CaGe/β-Ga2O3(100) Schottky contact; ML-r2SCAN with HSE06 band edges (remark: this method failed a lab check); ΦBn -0.02 eV